Surrogate-model predictions for known or invented materials:

ML-DFT-r2SCAN run on Hf3(SbO3)4 (space group I-43d, No. 220), temperature: 300 finished: isotopically pure average lattice thermal conductivity at 300 K (r2SCAN, BTE) = 1.75 W/m-K
ML-DFT-HSE06 run on Y4TiGe2O9F6 (space group Cmcm) finished: optical dielectric constant = 3.09